Neural-network predictions for possibly hypothetical materials (not first-principles results):

AgGaI3 (space group Pnma) by ML-DFT-HSE06 → electronic permittivity 4.8
In2AlO4 (space group P-1) by ML-r2SCANh → electronic permittivity 4.4
Sr3MoO3F3 (space group R3) by ML-DFT-HSE06 → electronic permittivity 3.0
BiMg2VO6 (space group Cmcm) by ML-DFT-HSE06 → electronic permittivity 3.6
Na12U4CuO19 (space group I4/m) by ML-r2SCAN+U → electronic permittivity 3.5
Li3Ag14GaBr18 (space group P31m) by ML-DFT-r2SCAN → electronic permittivity by r2SCAN 4.1
Ta3PoI3Cl4 (space group P3m1) by ML-DFT-r2SCAN → electronic permittivity by r2SCAN 6.5
Cs3Hf2H12CN9 (space group P21/c) by ML-DFT-HSE06 → electronic permittivity 3.1